In place of calculations or measurements, all entries below give a machine-learned model's estimate of what the named method would yield. Some random noise has been added.

The surrogate r²SCAN data give the segregation energy (negative when the best interface site is more stable than a site inside the semiconductor) for beryllium at a site normally held by Si at the interface between ZrGe2 (C49) and Si(001) (remark: an idealized interface) as -1.3 eV.
Using surrogate r²SCAN, we find that the film-substrate work of separation (including relaxation, with the impurity remaining on the surface where it is more stable) for the Ag(111)/ZrO2-ended cubic perovskite-type BaZrO3(001) stack with 11.4 carbon atoms per square nanometre between the layers (remark: not checked against measurements) is about 0.45 J/m2.
The surrogate r²SCAN number for the work of separation of the K(110)/molybdenum disilicide-type WSi2(001) boundary decorated with a sheet density of 4.1e14 silicon atoms per cm² (remark: not checked against measurements) is 1.0 J/m2.
The predicted film-substrate work of separation (including relaxation, with the impurity remaining on the surface where it is more stable) for TiN(001) in contact with rhombohedral perovskite-type LaAlO3(11-20) across an interface containing 9.9e14 atoms/cm² of nitrogen (remark: not checked against measurements), using surrogate r²SCAN, is 0.1 J/m2.
For an iron–boron defect pair (Fe_{Ge}–B_{i}) in diamond-cubic Ge (Fd-3m), the binding energy of the complex (positive means attraction) for neutral defects at the surrogate HSE06 level of theory is 2.45 eV.
Question: For the Au-Zr pair (Au$_{Si}$–Zr$_{i}$) in zircon-type hafnium silicate, what is the complex binding energy (neutral defects, positive means attraction) in surrogate HSE06? Answer: 9.2 eV.
This section concerns HfO2(110) (polar orthorhombic hafnia type) coated with TiAl(101), with aluminum impurities at 2.7e14 cm⁻² at the boundary (remark: not checked against measurements), whose work of separation in surrogate r²SCAN is about 1.7 J/m2.
